Machine-learning estimates, not calculations

Calculations on a pair made of a chromium interstitial defect and a chromium interstitial defect in monoclinic zirconium(IV) oxide (P2₁/c, monoclinic) with ML-estimated HSE06 hybrid DFT yield a binding energy (positive if they attract) (Cr_i(0) + Cr_i(0) → Cr_i–Cr_i(0)) of 0.87 eV.
Calculations on a pair made of a manganese interstitial defect and a hydrogen interstitial defect in cubic diindium trioxide with estimated HSE06 hybrid DFT yield a binding energy (positive if they attract) (Fermi level at mid-gap) of -0.52 eV.
Calculations on a pair made of iron substituting for gallium and boron substituting for gallium in β-gallium sesquioxide with ML-predicted HSE06 hybrid DFT yield a binding energy (positive if they attract) (B_Ga(0) + Fe_Ga(+1) → B_Ga–Fe_Ga(+1)) of 0.24 eV.
With surrogate HSE06 hybrid DFT, we obtain for a pair made of scandium substituting for hafnium and indium substituting for hafnium in hafnon (hafnium(IV) silicate) a binding energy (positive if they attract) (between neutral defects) of 0.37 eV.
Calculations on Ba on La's site next to Be on La's site in hexagonal La2O3 (P-3m1) with ML-estimated HSE06 hybrid DFT yield a binding energy (positive if they attract) (Ba_La(0) + Be_La(+1) → Ba_La–Be_La(+1)) of 1.02 eV.
Calculations on a pair made of silicon substituting for antimony and sodium substituting for gallium in zinc-blende gallium(III) antimonide with estimated HSE06 hybrid DFT yield a binding energy (positive if they attract) (Fermi level at mid-gap) of -0.27 eV.
With ML-HSE06 hybrid DFT, we obtain for a pair made of a lithium interstitial defect and aluminum substituting for hafnium in hafnium zirconate (Pc, monoclinic) (atomically ordered alloy) a binding energy (positive if they attract) (Al_Hf(-1) + Li_i(+1) → Al_Hf–Li_i(0)) of 0.9 eV.
With estimated HSE06 hybrid DFT, we obtain for Cl on C's site next to Cr on C's site in 4H-SiC (P63mc) a binding energy (positive if they attract) (between neutral defects) of 0.76 eV.
Calculations on a pair made of a hydrogen interstitial defect and a beryllium interstitial defect in C-type yttrium sesquioxide with ML-predicted HSE06 hybrid DFT yield a binding energy (positive if they attract) (Fermi level at mid-gap) of -0.14 eV.
Calculations on a vacancy of O next to interstitial F in alpha-quartz SiO2 (P3221) with estimated HSE06 hybrid DFT yield a binding energy (positive if they attract) (Fermi level at the conduction band's bottom) of 0.45 eV.
With ML-HSE06 hybrid DFT, we obtain for a pair made of a monovacancy and vanadium on a lattice site in diamond-cubic germanium a binding energy (positive if they attract) (vanadium_Ge(+1) + v_Ge(-1) → vanadium_Ge–v_Ge(0)) of 1.29 eV.
Calculations on a pair made of a nickel interstitial defect and a cobalt interstitial defect in zinc-blende SiGe (F-43m, cubic) (atomically ordered alloy) with ML-HSE06 hybrid DFT yield a binding energy (positive if they attract) (Co_i(+1) + Ni_i(0) → Co_i–Ni_i(+1)) of 0.19 eV.